As3Dy2Ni4P3Pt4 [P4/mmm]
functional: ML-r2SCAN
remark: without LO-TO splitting
maximum zone-center phonon frequency (no LO-TO splitting): 381 cm-1

a-Nb0.5Y0.35Zr0.15Ox
functional: ML-r2SCAN+rVV10
remark: a learned potential made the glass
E_form: -3.34 eV/atom

FeMn5Ga6 [Immm]
functional: ML-r2SCAN, quasi-harmonic to first order
direction-averaged linear expansion coefficient α_L(300 K) computed with the r2SCAN functional: 16.4 ×10⁻⁶ K⁻¹

AgMoTeO6 [P-31c]
functional: ML-HSE06
electronic dielectric constant: 5.16